I4/mcm W5Si3(110) on P-3m1 HfS2(0001)
functional: ML-r2SCAN+rVV10 with HSE06 band edges
remark: this method failed a lab check
electron barrier height: 0.23 eV

Sr2(OH)2ClBr [Pc]
functional: ML-DFT (r2SCAN)
CBM effective mass: 0.41 m_0

Sb4Te3As2S6 [P2_1/m], (10-1) face, from the bulk band edges
functional: ML-hybrid DFT (HSE06)
ionisation energy: 5.17 eV

Sr2ThSi4O12 [P4/nbm]
functional: ML-DFT (r2SCAN)
bulk modulus K: 120 GPa

Ti(0001) on ZnTiO3(0001) (ilmenite structure)
functional: ML-r2SCAN+rVV10 with HSE06 band edges
electron barrier height: 0.71 eV

intermetallic MgNiSn3 [Cmmm], (210) face
functional: ML-DFT (r2SCAN)
work function φ: 4.18 eV

potassium lithium thorium oxide (KLi3ThO4) [C2]
functional: ML-DFT (r2SCAN)
remark: without LO-TO splitting
highest Γ-point phonon frequency: 654 cm^-1

strontium ruthenium zinc phosphide (SrRuZnP) [P2/m], (100) face
functional: ML-DFT (r2SCAN)
E_ads(H) from r2SCAN: -0.50 eV